{"formula": "PtNi₃Ta₃Br₉", "sg": "P-4m2", "xc": "ML-r²SCAN", "shear modulus μ [GPa]": 9}
{"formula": "Y3Sc3Sb2As2Se2", "sg": "Pmm2", "xc": "ML-r²SCAN", "shear modulus μ [GPa]": 49}
{"formula": "Y₂BaS₄", "sg": "Pnma", "xc": "ML-r²SCAN", "shear modulus μ [GPa]": 35}
{"formula": "YSiNiPdPt", "sg": "I4/mmm", "xc": "ML-r²SCAN", "shear modulus μ [GPa]": 59}